Surrogate-model predictions

Pt2Si (100)/VB (010) stack by ML-predicted r2SCAN+rVV10 → work of interfacial separation 4.17 J/m2
V3B2 (100)/Ag2SeO4 (011) stack by ML-predicted r2SCAN+rVV10 (remark: this method failed a lab check: work of separation) → work of interfacial separation 4.11 J/m2
VN (100)/BiInO3 (100) stack by ML-predicted r2SCAN+rVV10 (remark: this method failed a lab check: work of separation) → work of interfacial separation 1.29 J/m2
Pa (101)/fcc Co (111) stack by ML-predicted r2SCAN+rVV10 → work of interfacial separation 5.08 J/m2
Mo (110)/YSi (010) stack by ML-predicted r2SCAN+rVV10 → work of interfacial separation 2.62 J/m2
CuPd (110) bonded to N-terminated ε-Fe2N-structured Ta2N (0001) by ML-predicted r2SCAN+rVV10 (remark: this method has passed no lab check, and failed one on pairs that react) → work of separation (WoS) 2.23 J/m2
CuAu (110)/tetragonal BaTiO3 (110) stack by ML-predicted r2SCAN+rVV10 (remark: this method failed a lab check: work of separation) → work of interfacial separation 1 J/m2
Na2PtO2 (010)/HfSe2 (0001) stack by ML-predicted r2SCAN+rVV10 → work of interfacial separation 0.57 J/m2
Nb5Ge3 (211)/BaWO4 (101) stack by ML-predicted r2SCAN+rVV10 (remark: this method failed a lab check: work of separation) → work of interfacial separation 0.91 J/m2
Fd-3m LaPt2(100) on Pnnm CrB4(101) by ML-predicted r2SCAN+rVV10 → work of interfacial separation 3.09 J/m2
PtSb (10-10)/SnS2 (0001) stack by ML-predicted r2SCAN+rVV10 (remark: this method failed a lab check: work of separation) → work of interfacial separation 0.27 J/m2
CoGe2 (110)/Sr3Sn2O7 (100) stack by ML-predicted r2SCAN+rVV10 (remark: this method failed a lab check: work of separation) → work of interfacial separation 1.39 J/m2
rhombohedral BaTiO3 (11-20)/CaZrO3 (010) stack by ML-predicted r2SCAN+rVV10 → work of interfacial separation 1.44 J/m2
YSe (100)/AuSn4 (010) stack by ML-predicted r2SCAN+rVV10 → work of interfacial separation 1.24 J/m2
F-43m AlP(100) on Pnma Ca2GeO4(010) by ML-predicted r2SCAN+rVV10 → work of interfacial separation 1.76 J/m2
RuAl (100)/hexagonal GaN (10-10) stack by ML-predicted r2SCAN+rVV10 (remark: this method failed a lab check: work of separation) → work of interfacial separation 3.04 J/m2